Approximate values: calculated results with some random noise added.

For a system consisting of a vacancy of O next to interstitial H in ZrSiO4 (I41/amd), the approximate HSE06 metastable transition level below conduction band (+3/+2) is about 2.2 eV.
The metastable transition level below conduction band (-3/-4) for a pair made of a phosphorus-for-silicon substitution and a phosphorus-for-silicon substitution in HfSiO4 (hafnium silicate) (I41/amd) (remark: some electrons of P_Si–P_Si(-4) may be the host's own; P_Si–P_Si(-4) may not be converged), according to approximate HSE06, is 0.9 eV.
Note that the approximate HSE06 metastable transition level below conduction band (+1/0) for a pair made of the oxygen vacancy and a calcium-for-hafnium substitution in baddeleyite-type hafnia is about 5.02 eV.
The approximate HSE06 functional places the metastable transition level below conduction band (-1/-2) for a pair made of a scandium-for-hafnium substitution and a carbon-for-oxygen substitution in HfZrO4 (HZO) (Pc, an ordered alloy) at 2.20 eV.
If approximate HSE06 is used for a pair made of the nitrogen vacancy and a boron-for-silicon substitution in β-silicon nitride, the resulting metastable transition level below conduction band (+2/+1) is 4.5 eV.
Going by approximate HSE06, the metastable transition level below conduction band (+6/+5) for a pair made of a tantalum-for-hafnium substitution and a carbon-for-oxygen substitution in HfZrO4 (HZO) (Pc, an ordered alloy) should be 3.7 eV.
The short answer is that the approximate HSE06 metastable transition level below conduction band (0/-1) for a pair made of a gallium-for-hafnium substitution and a carbon-for-oxygen substitution in HfZrO4 (HZO) (Pc, an ordered alloy) is 1.43 eV.
For N on O's site next to Sn on Hf's site in monoclinic HfO2 (P21/c), the metastable transition level below conduction band (0/-1) at the approximate HSE06 level of theory is 4.3 eV.
Turning to a pair made of the gallium vacancy and a silicon-for-arsenic substitution in GaAs (gallium arsenide) (remark: Si_As–v_Ga can rearrange into a lower defect), the approximate HSE06 metastable transition level below conduction band (-1/-2) amounts to about 0.9 eV.
Based on approximate HSE06, the metastable transition level below conduction band (+3/+2) for a pair made of a tin-for-hafnium substitution and a carbon-for-oxygen substitution in monoclinic hafnia (P21/c) is estimated at 3.3 eV.
